Rh3HgCo5TaHf2 (P21/c) by ML-r²SCAN → interband contribution to ε_2 at 1 eV 36.6
PtTe2I (C2/m) by ML-r2SCAN+rVV10 → interband contribution to ε_2 at 1 eV 20.1
Nd2YSn (P4/mmm) by ML-r²SCAN → interband contribution to ε_2 at 1 eV 33.5
AlCa2Ge2 (C2/m) by ML-r²SCAN → interband contribution to ε_2 at 1 eV 16.4
Sc18SiSn6Ge2Se9 (Ima2) by ML-r²SCAN → interband contribution to ε_2 at 1 eV 16.4
CoNiLa3 (C2/m) by ML-r²SCAN → interband contribution to ε_2 at 1 eV 39.6
PdGa24Y2La4Sr2 (Pmm2) by ML-r²SCAN → interband contribution to ε_2 at 1 eV 40.9
Y2ScCu3 (P4/mmm) by ML-r²SCAN → interband contribution to ε_2 at 1 eV 24.1
Ru2Nb2Y (I4/mmm) by ML-r²SCAN → interband contribution to ε_2 at 1 eV 27.1
Pd4Ni2Al3Mg8 (I-4m2) by ML-r²SCAN → interband contribution to ε_2 at 1 eV 23.5
Zr5Sc4C8 (P-3m1) by ML-r²SCAN → interband contribution to ε_2 at 1 eV 23.1
Ag5As (Amm2) by ML-r²SCAN → interband contribution to ε_2 at 1 eV 43.8
CaTaCu (C2/m) by ML-r²SCAN → interband contribution to ε_2 at 1 eV 27.7
Nb7V5Ge9MoRu7 (Amm2) by ML-r²SCAN → interband contribution to ε_2 at 1 eV 40.5
Sc6AgAu5 (Cmmm) by ML-r²SCAN → interband contribution to ε_2 at 1 eV 12.0
RhAu2Sb (Pmmm) by ML-r²SCAN → interband contribution to ε_2 at 1 eV 31.8
Zn6AgFe5 (Immm) by ML-r²SCAN → interband contribution to ε_2 at 1 eV 29.4
La9OsAu2 (Pmma) by ML-r²SCAN → interband contribution to ε_2 at 1 eV 48.1
LaYNi2Te5 (P4mm) by ML-r2SCAN+rVV10 → interband contribution to ε_2 at 1 eV 13.0
GaRh5Mg2P2 (P4/mbm) by ML-r²SCAN → interband contribution to ε_2 at 1 eV 30.1
Ga2Pd5Si (Pbam) by ML-r²SCAN → interband contribution to ε_2 at 1 eV 33.4
Al2Zn2PdCa (P-3m1) by ML-r²SCAN → interband contribution to ε_2 at 1 eV 28.1
GaRuSr (P4/nmm) by ML-r2SCAN+rVV10 → interband contribution to ε_2 at 1 eV 14.3
Ac6La3Co4Cu2Ge12Pd6 (Immm) by ML-r²SCAN → interband contribution to ε_2 at 1 eV 26.7